Estimates for ideal, clean interfaces

P4/mmm FeNi(101) on F-43m AlSb(111)A | ML-estimated r2SCAN+rVV10 (remark: this method failed a lab check: work of separation) | W_sep 2.09 J/m²
Pmc21 AlGaN2(100) [wurtzite (11-20)] covered by P4/nmm BiOCl(001) | ML-estimated r2SCAN+rVV10 | W_sep 0.38 J/m²
Pnma GeSe(100) covered by P21/m Nb2Se3(10-1) | ML-estimated r2SCAN+rVV10 (remark: this method failed a lab check: work of separation) | W_sep 0.35 J/m²
VB(111) covered by Ni(001) | ML-estimated r2SCAN+rVV10 (remark: this method has passed no lab check, and failed one on pairs that react) | W_sep 4.86 J/m²
P4/mmm TaRu(101) covered by Fm-3m ThGe(100) | ML-estimated r2SCAN+rVV10 | W_sep 3.13 J/m²
P-31c Ti3O(10-10) covered by Ibam Ti6Ge5(110) | ML-estimated r2SCAN+rVV10 | W_sep 3.55 J/m²
P63/mmc TlInS2(0001) covered by Im-3m W(110) | ML-estimated r2SCAN+rVV10 (remark: this method failed a lab check: work of separation) | W_sep 0.76 J/m²
Pnma SrSnO3(001) covered by Fm-3m LaH2(110) | ML-estimated r2SCAN+rVV10 (remark: this method failed a lab check: work of separation) | W_sep 2.36 J/m²
Cmcm LaRh(010) on R-3 CaSnO3(0001) | ML-estimated r2SCAN+rVV10 (remark: this method failed a lab check: work of separation) | W_sep 1.11 J/m²
Fm-3m SnTe(110) covered by P42/mnm MgSb2O6(100) | ML-estimated r2SCAN+rVV10 | W_sep 0.99 J/m²
R-3c GaF3(0001) on Pnma BaCu2Se2(001) | ML-estimated r2SCAN+rVV10 | W_sep 1.32 J/m²
corundum-structured Al2O3(01−12) covered by Ce(111) | ML-estimated r2SCAN+rVV10 (remark: this method failed a lab check: a work of adhesion's change between two substrates) | W_sep 1.6 J/m²